Machine-learning estimates, not calculations

## zinc-blende InP (space group F-43m), Li on In's site next to interstitial Be
ML-estimated HSE06 results
binding energy (positive if they attract) (Fermi level at the conduction band's bottom): 2.11 eV

## B1 MgO, defect pair of a Sn substitutional on Mg and a Mn interstitial
ML-estimated HSE06 results
remark: shallow levels aren't counted
transition level above valence band (+6/+5): 0.14 eV

## 4H-CSi, defect pair of a Cl substitutional on C and a Ti substitutional on Si
estimated HSE06 results
binding energy (positive if they attract) (Cl_C(+2) + Ti_Si(0) → Cl_C–Ti_Si(+2)): 1.46 eV

## Al2O3 (space group R-3c), N migration by the interstitial mechanism, corundum, charge -1
surrogate r²SCAN results
migration barrier: 1.84 eV